* O3 P4 Sn2 (space group P2<sub>1</sub>/c), missing P atom: ML-r²SCAN+rVV10 with HSE06 band edges (remark: further charges may be stable) (+1/0) thermodynamic transition level above the valence band edge 0.45 eV
* N2 O1 Zr2 (space group I4mm), antisite O on the N sublattice: ML-HSE06 (remark: further charges may be stable) (+1/0) thermodynamic transition level above the valence band edge 2.64 eV
* BaMg2Ag3Se3Br3 (space group C2/c), La on Ag's site: ML-HSE06 (remark: further charges may be stable) (+1/0) thermodynamic transition level above the valence band edge 2.01 eV
* B6 Li1 Na2 Si2 (space group P-3m1), Si interstitial: ML-DD-RSH-CAM (remark: further charges may be stable) (+1/0) thermodynamic transition level above the valence band edge 1.53 eV
* Cs3 H5 Pt1 (space group P4/mbm), missing H atom: ML-r²SCAN with HSE06 band edges (remark: further charges may be stable) (+1/0) thermodynamic transition level above the valence band edge 2.34 eV
* ordered In<sub>0.875</sub>Al<sub>0.125</sub>As (space group P2<sub>1</sub>3), Tb on the As site: ML-r²SCAN with HSE06 band edges (remark: further charges may be stable; 4f levels left out) (+1/0) thermodynamic transition level above the valence band edge 0.46 eV
* As1 Nb1 O5 (space group P4/n), Si on the As site: ML-HSE06 (remark: further charges may be stable) (+1/0) thermodynamic transition level above the valence band edge 0.43 eV
* Ru2Ge3 (space group Pbcn), Al on Ge's site: ML-HSE06 (remark: further charges may be stable) (+1/0) thermodynamic transition level above the valence band edge 0.01 eV
* Ag2 Al1 In1 O4 (space group P-3m1), Zr on the In site: ML-HSE06 (remark: further charges may be stable) (+1/0) thermodynamic transition level above the valence band edge 1.98 eV
* In1 P1 (space group F-43m), Cu on the In site: ML-r²SCAN+rVV10 with HSE06 band edges (remark: further charges may be stable) (+1/0) thermodynamic transition level above the valence band edge 0.08 eV
* SrTe (space group Fm-3m), interstitial Sr: ML-DD-RSH-CAM (remark: further charges may be stable) (+1/0) thermodynamic transition level above the valence band edge 2.74 eV
* As1 O8 Sb1 Y2 (space group Pna2<sub>1</sub>), antisite Y on the Sb sublattice: ML-DD-RSH-CAM (remark: further charges may be stable) (+1/0) thermodynamic transition level above the valence band edge 1.63 eV